Estimates, from a fitted model

Columns: ML-estimated stiffness coefficient C11 [GPa]; ML-estimated room-temperature thermal conductivity [W m⁻¹ K⁻¹]; ML-estimated elastic modulus [gigapascals]
NbO0.686N0.294 | 500 26.8 355
RhAlF6 | 90 4.98 104
Li0.5Rb0.5Cl | 39 1.31 25.7
Mo2Bi4Sn3O18 | 150 1.60 112
Co0.98Mg0.01Sr0.0005Ca0.0095CO3 | 250 4.86 142
SrSiC2 | 180 8.4 127
Ce0.25Hf0.75B6 | 490 34.8 323
HfTi2.1Dy0.9 | 120 13.4 90